Task: estimate the ML-DD-RSH-CAM result for the point defect $\mathrm{Cu_{i}}$ in CuNb$_{3}$O$_{8}$ (space group #14) (remark: further charges may be stable).
Answer: transition level above valence band (+1/0) 1.91 eV

Q: What does ML-HSE06 give for the point defect $\mathrm{Ag_{i}}$ in CNa$_{3}$O$_{3}$V (space group #11) (remark: further charges may be stable)?
A: The transition level above valence band (+1/0) is 1.86 eV.

Q: What does ML-HSE06 give for the point defect $\mathrm{V_{Ti}}$ in Ba$_{5}$S$_{15}$TiZr$_{4}$ (space group #8) (remark: further charges may be stable)?
A: The transition level above valence band (+1/0) is 0.63 eV.

Q: What does ML-HSE06 give for the point defect $\mathrm{Te_{Cd}}$ in Cd$_{2}$SeTe (space group #33) (remark: further charges may be stable)?
A: The transition level above valence band (+1/0) is 0.58 eV.

Q: What does ML-HSE06 give for the point defect $\mathrm{Dy_{i}}$ in DyNbO$_{4}$ (space group #227) (remark: further charges may be stable; 4f levels left out)?
A: The transition level above valence band (+1/0) is 4.37 eV.

Q: What does ML-HSE06 give for the point defect $\mathrm{S_{F}}$ in tilasite (AsCaFMgO$_{4}$) (remark: further charges may be stable)?
A: The transition level above valence band (+1/0) is 3.21 eV.

Task: estimate the ML-HSE06 result for the point defect $\mathrm{Al_{Cu}}$ in AlCd$_{2}$CuS$_{4}$ (space group #82) (remark: further charges may be stable).
Answer: transition level above valence band (+1/0) 2.05 eV

Task: estimate the ML-HSE06 result for the point defect $\mathrm{B_{i}}$ in B$_{2}$KO$_{6}$Ta (space group #31) (remark: further charges may be stable).
Answer: transition level above valence band (+1/0) 4.39 eV